Surrogate-model predictions

estimated HSE06 predicts that Be at an interstitial site paired with the Te-on-N substitution at nearest-neighbour distance in wurtzite GaN has a stabilization energy of the pair in Te_N(+1) + Be_i(+2) → Te_N–Be_i(+3) of -0.86 eV. estimated HSE06 gives La occupying one Zr site paired with an extra N atom between lattice sites at nearest-neighbour distance in monoclinic ZrO2 [P21/c] a neutral-state association energy of 2.48 eV. ML-HSE06 gives a Pt_C substitution beside Be in place of one Si atom in 4H-SiC [P63mc] a stabilization energy of the pair in Be_Si(-1) + Pt_C(+2) → Be_Si–Pt_C(+1) of 3.57 eV. surrogate HSE06 gives the F_O-Y_Si complex in α-quartz SiO2 a binding energy (attraction positive) for F_O(+1) + Y_Si(-1) → F_O–Y_Si(0) of 2.81 eV.